Within ML-r2SCAN+rVV10, single-layer TiS3/AuAl2(111) is found to have a work per unit area to rigidly separate the interface of 1.66 J/m².